crystalline VTaC₂–a-ZrO₂ interface, interfacial oxygen 7 nm⁻²
functional: ML-r2SCAN
remark: a learned potential made the glass; this method failed a lab check
effective work function: 4.00 eV